Estimates from a network trained on simulations for known or invented materials:

At the ML-r²SCAN+rVV10 with HSE06 band edges level, the SnO₂(101)–Ag(111) interface shows an electron barrier of -0.10 eV. At the ML-r²SCAN, quasi-harmonic to first order level, C4H3KO4 [P-1] shows a mean linear thermal expansion at 300 K by r2SCAN of 23.3 10⁻⁶/K.